# Output of a DFT surrogate for possibly hypothetical materials

| formula | space group | case | functional | remark | result |
|---|---|---|---|---|---|
| Ge/Si1−xGex (x = 0.71875) on Si0.5Ge0.5(110) | - | - | ML-HSE06 + SOC | this method failed a lab check | valence band offset Ev(Ge) − Ev(Si0.28125Ge0.71875) 0.3 eV |
| Au2SrO4 | I41/a, no. 88 | H at an interstitial site | ML-r2SCAN with HSE06 band edges | further charges may be stable | (0/−) CTL above the VBM 2.6 eV |
| NiAl2O6 | P-31m | - | ML-r2SCAN+U | - | predicted energy gap 0.3 eV |
| Ir5Sc3Er2S15 | R-3, no. 148 | - | ML-HSE06 | 4f levels left out | predicted energy gap 2.1 eV |
| YPtSb(100) (F-43m) grown on AlSb(110) (F-43m) | - | - | ML-r2SCAN+rVV10 with HSE06 band edges | - | valence band offset Ev(YPtSb) − Ev(AlSb) 1.0 eV |
| Sc5Si3/c-BN(110) | - | - | ML-r2SCAN with HSE06 band edges | this method failed a lab check | n-type barrier height 2.9 eV |
| Nb4CaO11 | P6322, no. 182 | - | ML-r2SCAN | without LO-TO splitting | highest optical phonon frequency at Γ 891 cm-1 |
| Gd12NO | P42/mnm, no. 136 | - | ML-r2SCAN | - | formation enthalpy -0.7 eV atom⁻¹ |